Predictions of a model fitted to DFT for real and hypothetical materials:

Li2TiO4 [P21/c]; ML-r2SCAN; E_form -2.34 eV/atom
amorphous Hf60Zr30Ge10 oxide; ML-r2SCAN+rVV10 (remark: a learned potential made the glass); formation energy per atom (E_form) -3.52 eV/atom
trigonal Sc2Mg3N [No. 164]; ML-r2SCAN, quasi-harmonic to first order; direction-averaged linear expansion coefficient αL(300 K) computed with the r2SCAN functional 14.0 ×10⁻⁶ K⁻¹
ScPt/InP(001) Schottky contact; ML-r2SCAN; energy per unit interface area 0.15 J m-2
Mo2B/AlGaN2(10-10) Schottky contact; ML-r2SCAN; energy per unit interface area 2.38 J m-2
tetragonal HfSn2GeO8 [No. 121], (001) slab; ML-r2SCAN; surface energy σ 1.28 J m-2
V(110)/BaO-terminated BaZrO3(001) interface; ML-r2SCAN+rVV10 with HSE06 band edges; n-type Schottky barrier height 0.52 eV
W0.62Hf0.38O2.62 glass; ML-r2SCAN+rVV10 (remark: a learned potential made the glass); formation energy per atom (E_form) -2.71 eV/atom
Sr4AcY3O10 [Pcca], (111) surface; ML-r2SCAN; surface energy σ 1.05 J m-2
In(101) on RhSi(001) (FeSi structure); ML-r2SCAN+rVV10 (remark: this method failed a lab check); work of separation 1.73 J m-2
monoclinic TeBr4 [No. 12], (001) slab; ML-r2SCAN+rVV10; surface energy σ 0.12 J m-2
amorphous Sb49Te31Se20; ML-r2SCAN+rVV10 (remark: a learned potential made the glass); density ρ 5.75 g/cm3
orthorhombic RbFrSnF6 [No. 60]; ML-r2SCAN; effective hole mass 21.8 m0
monoclinic ordered InTe0.5S2.5 [No. 14]; ML-r2SCAN+rVV10; effective hole mass 2.18 m0
Si0.55Sr0.27Y0.18O1.64 glass; ML-r2SCAN (remark: a learned potential made the glass); formation energy per atom (ΔEf) -3.22 eV/atom
rhombohedral Ag2TeSe2 [No. 166], (0001) slab; ML-r2SCAN; work function 5.15 eV